Ca9AgO14 [I-4m2]; ML-r2SCAN; intraband plasma frequency 1.03 eV
Cd3SeS2(13-3) slab [Cc]; ML-r2SCAN+rVV10; surface energy γ 0.55 J/m^2
Rh6YEuP4 [Pmmm], neutral missing Y atom, Y-rich; ML-r2SCAN; ΔE_f 4.20 eV
hcp Tl(10-11)/tetragonal TeO2(101); ML-r2SCAN+rVV10 with HSE06 band edges (remark: this method failed a lab check); Schottky barrier Φ_n 1.26 eV